Cu3Zn5 (space group Im-3m) by ML-r2SCAN meta-GGA => resistivity at 300 K 4.6 μΩ cm
ordered CaSe₀.₅S₀.₅ (space group I-42d) by ML-r2SCAN+rVV10 => bulk modulus 38 GPa
amorphous Np0.6Ge0.4O2.3 on GaN by ML-r2SCAN with hybrid band edges (remark: a learned potential made the glass; this method failed a lab check) => electron barrier 1.1 eV
(110)-oriented NPd₆ surface (space group C2/c) by ML-DFT (PBEsol) => work function 4.9 eV
BaCa8Sc6Tc3 (space group Cmcm), (130) surface by an ML model of the study of adsorption in HSE06+D4 (starting from r2SCAN's structures) => adsorption energy of H by HSE06+D4 -1.0 eV
Ag₂Au₆Pd (space group C2/m) by ML-r2SCAN meta-GGA => formation energy -0.1 eV/atom
Lu2GeO5 (space group C2/c), O migration by the vacancy mechanism, charge: 2, path: the easiest by ML-r2SCAN on a learned potential's paths => migration barrier 0.7 eV
Rh5S2 (space group C2/c), (100) surface by ML-r2SCAN meta-GGA => adsorption energy of CO by r2SCAN -2.0 eV
Bi₂O₁₂W₃ (space group P2₁/c) by ML-r2SCAN meta-GGA (remark: without LO-TO splitting) => highest zone-center phonon 959 cm-1
Ru₂Sc₇Te₂ (space group Imm2) by ML-r2SCAN meta-GGA => plasma frequency 1.4 eV
Cr2SiSe5 (space group P-1) by ML-r2SCAN+rVV10 => formation energy -0.7 eV/atom
InIrTeS3 (space group P3m1) by ML-r2SCAN+rVV10 => shear modulus 23 GPa
SiO₂/HfO₂ (amorphous, oxide dipole layer with Ti/Ra = 75/25) by ML-r2SCAN meta-GGA (remark: a learned potential made the glass; this method failed a lab check; the HfO2 is largely crystalline) => threshold shift -0.48 V
CuS₂/6H-SiC(000-1) interface by ML-r2SCAN with HSE06 band edges (remark: this method failed a lab check) => electron barrier 1.1 eV
AlCrRh₆ (space group I422) by ML-r2SCAN meta-GGA => plasma frequency 3.9 eV
Ti5Sn2H8 (space group Cmmm) by ML-r2SCAN meta-GGA => formation energy -0.4 eV/atom
(210)-oriented Fe₂NaV surface (space group Fm-3m) by ML-r2SCAN meta-GGA => work function 3.0 eV
Co₂Hf₂Pt (space group P4/mbm) by ML-r2SCAN meta-GGA => shear modulus 71 GPa
a-Ga₃₄Si₅₉B₇ (at.%, mass density 2.723 g cm⁻³) by ML-r2SCAN+rVV10 (remark: a learned potential made the glass) => Young's modulus 134 GPa
BaLiSb (space group Pnma), antimony antisite on the barium site (Sb_Ba) by ML-HSE06 hybrid DFT (remark: further charges may be stable) => transition level above valence band (0/-1) 0.6 eV
LiP3O8 (space group C2/c) by ML-r2SCAN meta-GGA => electronic permittivity 2.6
K₂PuS₆Sc₂ (space group C2/m) by ML-r2SCAN+rVV10 => estimated band gap 0.9 eV
Ir(001) on a Si-ended Ti₃SiC₂(0001) substrate by ML-r2SCAN+rVV10 (remark: this method failed a lab check) => work of separation 5.4 J/m²
Sr2SiMoO6 (space group C2/m), (100) surface, from the bulk band edges by ML-HSE06 hybrid DFT => ionization potential 4.8 eV